crystal; space group; case; functional; remark; result
Hg2Ni2OF6; Fd-3m; at 300 K; ML-r²SCAN+U; -; lattice contribution to thermal conductivity in the isotopically pure limit 3.2 W/(m K)
La2O3-doped SiO2 glass (13 mol% La2O3); -; -; ML-r²SCAN; a learned potential made the glass; formation energy -3.1 eV/atom
ordered CdTe₀.₅Se₀.₅; #115; N replacing Te (N_Te), in the growth that favours it most; ML-r²SCAN+rVV10 with HSE06 band edges; further charges may be stable; defect formation energy E^f for a mid-gap Fermi level 2.9 eV
ScSi₂O₆; #12; (131) surface; ML-r²SCAN+rVV10; -; γ_surf 0.9 J/m^2
amorphous Ga47Sn35Ge18 oxide; -; -; ML-r²SCAN; a learned potential made the glass; static k value 12
CaLu2ZrTe6; C2/m; (110) surface; ML-r²SCAN; -; valence band maximum below the vacuum level 5.2 eV
NbO; #166; (111̄) surface; ML-r²SCAN; -; γ_surf 1.6 J/m^2
HoPdGa; #62; -; ML-PBEsol, from the Fermi surface; -; average unscreened plasma frequency 4.0 eV
post-perovskite CaPtO₃(010) covered by fergusonite GdNbO₄(110); -; -; ML-r²SCAN+rVV10 with HSE06 band edges; 4f levels left out; band offset VBM(GdNbO₄) − VBM(CaPtO₃) -1.3 eV
Al₁₀Fe₂PdRu₃; #157; -; ML-r²SCAN; -; modulus of rigidity 90 GPa
CuAl₃O₆; #8; at 300 K; ML-r²SCAN; -; lattice contribution to thermal conductivity in the isotopically pure limit 18 W/(m K)
Mg₂CdSeS₂; #36; Ag replacing Cd (Ag_Cd); an ML model of the study of a defect (r²SCAN+rVV10, against HSE06's band edges, with one trapped carrier's self-interaction removed); further charges may be stable; defect formation energy E_f (E_F at midgap, most favorable chemical potentials) 0.6 eV